Compound & Symmetry & Case & Method & Remark & Result \\
\hline
amorphous Ge34Te38Se28 & - & - & ML-r2SCAN+rVV10 & a learned potential made the glass & density ρ 4.94 g/cm3 \\
Rh(001) on top of baddeleyite-structured ZrO$_2$(−111) & - & - & ML-r2SCAN+rVV10 & this method failed a lab check & W$_{sep}$ 1.65 J/m^2 \\
trigonal NbCo$_2$SiNi$_2$Pd & P3m1, trigonal & - & ML-r2SCAN meta-GGA & - & E$_f$ -0.28 eV per atom \\
monoclinic Al$_9$Co$_2$Ag$_4$Ir$_3$ & Pm, monoclinic & - & ML-r2SCAN meta-GGA & - & plasma energy 3.72 eV \\
silicon zirconium yttrium oxynitride glass (Zr/(Si+Zr+Y) = 0.29, Y/(Si+Zr+Y) = 0.15, N/(N+O) = 0.25) & - & - & ML-r2SCAN with HSE06's shift & a learned potential made the glass; this method failed a lab check & predicted Tauc gap 4.17 eV \\
monoclinic NaMoTeO$_6$ & P2$_1$/c, monoclinic & - & ML-r2SCAN meta-GGA & without LO-TO splitting & top zone-centre optical mode 882 cm⁻¹ \\
(1 3 1)-oriented orthorhombic GdNi$_4$Al surface & Cmmm, orthorhombic & - & ML-DFT (PBEsol) & - & vacuum work function 4.14 eV \\
triclinic BaMg$_4$ZnPoSe$_5$ & P-1, triclinic & - & ML-HSE06 hybrid DFT & - & electronic dielectric constant 5.29 \\
trigonal Ti$_3$O(10-10) contact on cubic ScN(100) & - & - & ML-r2SCAN+rVV10 with HSE06 band edges & this method failed a lab check & n-type SBH -0.13 eV \\
chalcopyrite cadmium silicon phosphide & - & As-on-Si substitution (As$_\text{Si}$) & ML-r2SCAN with HSE06 band edges & further charges may be stable & (0/1−) CTL above the VBM 1.82 eV \\
SrTcO3 & Pnma & (100) surface & ML-r2SCAN meta-GGA & - & adsorption energy of CO calculated with the r²SCAN functional -1.43 eV \\
Ir & Fm-3m & dilute Y solute & ML-r2SCAN meta-GGA & - & solution energy relative to the elemental solute -0.72 eV \\